At the ML-DFT (r2SCAN) level, LaPtGeSi in Cmcm shows a cohesive energy of 5.67 eV atom⁻¹.
At the ML-DFT (r2SCAN) level, intermetallic CoBaPd₄ in #123 shows a cohesive energy of 4.10 eV atom⁻¹.
At the ML-DFT (r2SCAN) level, intermetallic MoPt₃V₂ in #35 shows a cohesive energy of 5.86 eV atom⁻¹.
At the ML-r2SCAN+rVV10 level, Zr₁₀Be₃Sb₃ (zirconium beryllium antimonide) in #189 shows a cohesive energy of 5.50 eV atom⁻¹.
At the ML-r2SCAN+rVV10 level, Li₁₆H₁₁FO₄ in #2 shows a cohesive energy of 3.07 eV atom⁻¹.
At the ML-DFT (r2SCAN) level, Zn₃Bi₂As₄ (zinc bismuth arsenide) in #4 shows a cohesive energy of 2.41 eV atom⁻¹.
According to ML-DFT (r2SCAN), Zr₂SbSi in #38 has a cohesive energy of 5.47 eV atom⁻¹.
At the ML-DFT (r2SCAN) level, NbPtPdSi₂ (niobium platinum palladium silicide) in #129 shows a cohesive energy of 5.82 eV atom⁻¹.
According to ML-r2SCAN+rVV10, KGdP₂Se₆ in #14 has a cohesive energy of 3.79 eV atom⁻¹.
According to ML-r2SCAN+rVV10, Sr₃Si (strontium silicide) in #62 has a cohesive energy of 2.91 eV atom⁻¹.
According to ML-r2SCAN+rVV10, C₃H₈INaO₆S in #14 has a cohesive energy of 4.07 eV atom⁻¹.
At the ML-r2SCAN+rVV10 level, Sr₂PAl in #160 shows a cohesive energy of 3.55 eV atom⁻¹.
According to ML-DFT (r2SCAN), HfTa16N4C15 in P-3m1 has a cohesive energy of 7.95 eV atom⁻¹.
According to ML-DFT (r2SCAN), intermetallic V₉AgSn₂ in #123 has a cohesive energy of 4.32 eV atom⁻¹.
At the ML-DFT (r2SCAN) level, intermetallic Yb₂V₁₄Co₇Pt₈ in #115 shows a cohesive energy of 5.20 eV atom⁻¹.
According to ML-r2SCAN+rVV10, Y₆SbTe₅ in #12 has a cohesive energy of 5.02 eV atom⁻¹.
At the ML-DFT (r2SCAN) level, CaLaY₂Ge₂ (calcium lanthanum yttrium germanide) in #65 shows a cohesive energy of 4.41 eV atom⁻¹.
At the ML-DFT (r2SCAN) level, Ti₈C₃O₂ in #12 shows a cohesive energy of 6.49 eV atom⁻¹.
At the ML-DFT (r2SCAN) level, RbGaO₂ (rubidium gallium oxide) in #227 shows a cohesive energy of 4.29 eV atom⁻¹.
According to ML-r2SCAN+rVV10, SrLa₁₁Sb₄Te₈ in #164 has a cohesive energy of 5.09 eV atom⁻¹.
At the ML-DFT (r2SCAN) level, Ir₄Te₂S in #166 shows a cohesive energy of 5.20 eV atom⁻¹.
According to ML-DFT (r2SCAN), TiHfPt4 in P4/mmm has a cohesive energy of 6.65 eV atom⁻¹.
At the ML-r2SCAN+rVV10 level, NaZr₂AsTe₂ in #166 shows a cohesive energy of 4.72 eV atom⁻¹.
According to ML-DFT (r2SCAN), Ti2MgGa in P4/mmm has a cohesive energy of 3.73 eV atom⁻¹.
According to ML-DFT (r2SCAN), intermetallic Pd₅Ir₂Ti₅ in #67 has a cohesive energy of 5.59 eV atom⁻¹.
According to ML-r2SCAN+rVV10, Ba₂Zr₇Cu₇Sn₈Rh₂ in #25 has a cohesive energy of 4.97 eV atom⁻¹.
According to ML-DFT (r2SCAN), RbTl(NO₃)₂ in #15 has a cohesive energy of 3.76 eV atom⁻¹.
At the ML-DFT (r2SCAN) level, Ni₈Zn₆Te (nickel zinc telluride) in #123 shows a cohesive energy of 3.38 eV atom⁻¹.
According to ML-r2SCAN+rVV10, As4Te3 in R-3m has a cohesive energy of 2.75 eV atom⁻¹.
At the ML-DFT (r2SCAN) level, Y₆Sc₉Zn₅N₃O₂ in #123 shows a cohesive energy of 4.78 eV atom⁻¹.
At the ML-DFT (r2SCAN) level, intermetallic ScCo₂Pt in #69 shows a cohesive energy of 5.30 eV atom⁻¹.
According to ML-r2SCAN+rVV10, La₄Tl₃C₂ (lanthanum thallium carbide) in #12 has a cohesive energy of 4.83 eV atom⁻¹.